Values estimated by a neural network for materials that may not exist

* Bi2MgPdO6 (R3): ML-HSE06 birefringence 0.100
* GeTeS (Pc): ML-r²SCAN birefringence 0.479
* RbScS2 (R-3m, rhombohedral): ML-r2SCAN and r2SCAN+rVV10 birefringence 0.276
* Ge3Si7O20 (Cmmm, orthorhombic): ML-r2SCAN, of the electrons alone, at long wavelengths birefringence 0.040
* SrGaVO5 (C2/c, monoclinic): ML-HSE06 birefringence 0.089
* Na3Ta6Mn2Fe3O14 (P21/m, monoclinic): ML-HSE06 birefringence 0.565
* Zr3Sn7O20 (Cmmm, orthorhombic): ML-r²SCAN birefringence 0.109
* Sr3MgTe4 (Cmmm, orthorhombic): ML-HSE06 birefringence 0.004
* SrNb2O3(PO4)2 (R-3c, rhombohedral): ML-r²SCAN birefringence 0.079
* Pb2TiO(SO3)2BrF (P21): ML-HSE06 birefringence 0.130
* Cd5TePo4 (P3m1, trigonal): ML-r2SCAN and r2SCAN+rVV10 birefringence 0.044
* La2ScGaS6 (R-3): ML-r2SCANh, of the electrons alone, at long wavelengths birefringence 0.060
* ZnIn2SeO3 (I212121, orthorhombic): ML-HSE06 birefringence 0.026
* TlLiF2 (C2/c, monoclinic): ML-r²SCAN birefringence 0.093
* SrGa2Sb2O7 (R32, rhombohedral): ML-HSE06 birefringence 0.128
* HgMgS2 (Pmc21): ML-r²SCAN birefringence 0.064
* Na3FeMoCl12 (Cm, monoclinic): ML-HSE06 birefringence 0.090
* Ba7Pd(AlO3)6 (R-3, rhombohedral): ML-r²SCAN birefringence 0.031
* NaSr5Ga6SbO17 (R-3, rhombohedral): ML-HSE06 birefringence 0.015
* Ba4TeSe2S (Imma, orthorhombic): ML-r2SCAN and r2SCAN+rVV10 birefringence 0.004
* TiVMoO6 (P42nm, tetragonal): ML-HSE06 birefringence 0.104
* Rb3WO3F3 (R3, rhombohedral): ML-r²SCAN birefringence 0.103
* CaZnF4 (I41/a): ML-r²SCAN birefringence 0.007
* Mg2PbZn2Se5 (R3, rhombohedral): ML-HSE06 birefringence 0.070